an ML model of a dielectric-dependent hybrid+SOC gives β-Al1.5Ga0.5O3/β-Ga2O3 on β-Al1.25In0.5Ga0.25O3(001) (remark: this method failed a lab check) an electron barrier from β-Al1.5Ga0.5O3 into β-Ga2O3 of -1.27 eV.
an ML model of a dielectric-dependent hybrid+SOC predicts that the KTaO3–PbGe0.75Ti0.25O3 heterointerface grown on K0.5Na0.5TaO3(001) (remark: this method failed a lab check) has an electron barrier from KTaO3 into PbTi0.25Ge0.75O3 of -0.10 eV.